Please note that all values here are machine-learned estimates of the indicated method's results, not actual calculations or measurements. Some random noise has been added.

At the surrogate HSE06 level, the binding energy E_b (positive if bound) for neutral defects for the Co–Pt complex (Co_Ge–Pt_Ge) in Ge is about 0.0 eV.
Checked the surrogate HSE06 binding energy (positive if they attract) (between neutral defects) for Se on Si's site next to interstitial Sc in zinc-blende SiGe (F-43m, an ordered alloy) and got about 1.2 eV.
Based on surrogate HSE06, the pairing energy (neutral pair from neutral constituents, positive means attraction) for the Re–S complex (ReSi–SGe) in zinc-blende Si₀.₅Ge₀.₅ (ordered alloy structure) is estimated at about 2.11 eV.
Within the surrogate HSE06 approximation, the E$_b$ (neutral defects, isolated defects minus complex) for the Fe$_{\mathrm{Ge}}$-N$_{\mathrm{Ge}}$ associate in diamond-cubic germanium takes the value 2.0 eV.
If you need the binding energy (positive if they attract) (between neutral defects) for substitutional Te next to substitutional Zr in Si-I, surrogate HSE06 gives 2.1 eV.
Method: surrogate HSE06; property: binding energy of the complex (neutral defects, positive means attraction); structure: a substitutional Cr impurity paired with a substitutional N impurity in diamond-cubic Ge (Fd3̄m, cubic); value: 1.7 eV.
Method: surrogate HSE06; property: interstitial-to-cluster binding energy; structure: the complex formed when one S atom in an interstitial position joins the vacancy-centred Si4V cluster in germanium (remark: all defects neutral); value: 3.9 eV.
According to surrogate HSE06, the total association energy (energy released when the vacancy and all dopants come together, all species neutral) for a complex of one vacancy and two As and one Se on adjoining lattice sites in Si (silicon) equals about 6.3 eV.
